Estimated by a model fitted to DFT

| formula | symmetry | case | functional | migration barrier [eV] |
|---|---|---|---|---|
| germania (GeO2) | #136 | interstitial Al (Al(i)) diffusion, rutile, charge state +1 | ML-estimated r2SCAN meta-GGA | 1.15 |
| HfO2 | Pca21 | Sr migration by the interstitial mechanism, polar orthorhombic, charge +2 | surrogate r2SCAN meta-GGA | 2.05 |
| yttrium trifluoride (YF3) | #62 | interstitial La (La(i)) diffusion, orthorhombic, charge state +3 | surrogate HSE06 hybrid DFT | 2.05 |
| silicon (Si) | #227 | interstitial vanadium diffusion, diamond-cubic, charge state -1 | ML-estimated HSE06 hybrid DFT | 1.38 |
| molybdenum disulphide (MoS2) | #194 | interstitial Sb (Sb(i)) diffusion, bulk 2H, charge state +1 | ML-r2SCAN meta-GGA | 0.94 |
| silicon nitride (Si3N4) | #176 | interstitial Pd (Pd(i)) diffusion, β-phase, charge state +2 | estimated HSE06 hybrid DFT | 0.44 |
| niobium metal (Nb) | #229 | Nb-vacancy-assisted migration of Nb-site Ga, bcc | ML-estimated r2SCAN meta-GGA | 0.99 |
| aluminum nitride (AlN) | #186 | Al-vacancy-assisted migration of Al-site Li, wurtzite, charge state -5 | ML-predicted r2SCAN meta-GGA | 2.2 |
| ZrSiO4 | I41/amd | Br migration by the interstitial mechanism, zircon-type, charge +1 | estimated HSE06 hybrid DFT | 0.29 |
| tantalum monocarbide (TaC) | #225 | C-vacancy-assisted migration of C-site As, rock-salt | ML-predicted r2SCAN meta-GGA | 4.03 |
| BeO | P63mc | Ge migration by the interstitial mechanism, wurtzite, charge +2 | surrogate HSE06 hybrid DFT | 1.31 |
| TiN | Fm-3m | Hf migration by the vacancy mechanism, rock-salt, on N's site, paired with a vacancy of N | estimated r2SCAN meta-GGA | 3.96 |
| InGaZnO4 | P2/m | As migration by the interstitial mechanism, ordered crystalline, charge +5 | estimated HSE06 hybrid DFT | 1.96 |
| lithium tantalate (LiTaO3) | #161 | interstitial Sc (Sc(i)) diffusion, rhombohedral, charge state +1 | surrogate r2SCAN meta-GGA | 1.58 |
| calcium fluoride (CaF2) | #225 | interstitial In (In(i)) diffusion, fluorite-type, charge state +1 | estimated HSE06 hybrid DFT | 1.11 |
| HZO (HfZrO4) | #7 | interstitial Te (Te(i)) diffusion, ordered ferroelectric, charge state 0 | ML-estimated HSE06 hybrid DFT | 0.96 |
| CdTe | F-43m | I migration by the vacancy mechanism, zinc-blende, on Te's site, paired with a vacancy of Te, charge +2 | ML-estimated r2SCAN meta-GGA | 1.43 |
| gallium antimonide (GaSb) | #216 | interstitial P (P(i)) diffusion, zinc-blende, charge state 0 | ML-predicted HSE06 hybrid DFT | 0.53 |
| silicon carbide (SiC) | #216 | Si-vacancy-assisted migration of Si-site Sr, 3C, charge state +2 | surrogate HSE06 hybrid DFT | 5.65 |
| zirconium mononitride (ZrN) | #225 | Zr-vacancy-assisted migration of Zr-site Cr, rock-salt | ML-estimated r2SCAN meta-GGA | 3.71 |
| yttria (Y2O3) | #206 | Y-vacancy-assisted migration of Y-site Zn, bixbyite, charge state -3 | ML-predicted r2SCAN meta-GGA | 2.45 |
| carbon (C) | #227 | interstitial O (O(i)) diffusion, diamond-cubic, charge state -2 | surrogate r2SCAN meta-GGA | 2.47 |
| scandia (Sc2O3) | #206 | interstitial Sn (Sn(i)) diffusion, bixbyite, charge state 0 | ML-estimated HSE06 hybrid DFT | 1.26 |
| SnO | P4/nmm | Cr migration by the interstitial mechanism, tetragonal, charge +3 | ML-estimated r2SCAN meta-GGA | 1.06 |
| zinc telluride (ZnTe) | #216 | interstitial I (I(i)) diffusion, zinc-blende, charge state -1 | ML-HSE06 hybrid DFT | 0.97 |
| zinc(II) oxide (ZnO) | #186 | interstitial Ti (Ti(i)) diffusion, wurtzite, charge state +2 | ML-predicted HSE06 hybrid DFT | 1.23 |
| TiO2 | P42/mnm | Ta migration by the interstitial mechanism, rutile, charge +5 | ML-predicted r2SCAN meta-GGA | 1.29 |
| InGaAs2 | #115 | interstitial W (W(i)) diffusion, ordered zinc-blende, charge state +1 | surrogate r2SCAN meta-GGA | 0.81 |
| yttrium oxyfluoride (YOF) | #166 | Y-vacancy-assisted migration of Y-site Zr, rhombohedral, charge state -2 | estimated r2SCAN meta-GGA | 3.33 |
| aluminum arsenide (AlAs) | #216 | Al-vacancy-assisted migration of Al-site La, zinc-blende, charge state -3 | estimated HSE06 hybrid DFT | 2.35 |
| gallium(III) arsenide (GaAs) | #216 | interstitial Ni (Ni(i)) diffusion, zinc-blende, charge state +2 | estimated HSE06 hybrid DFT | 0.66 |
| In2O3 | Ia-3 | Si migration by the interstitial mechanism, bixbyite, charge 0 | ML-predicted r2SCAN meta-GGA | 1.5 |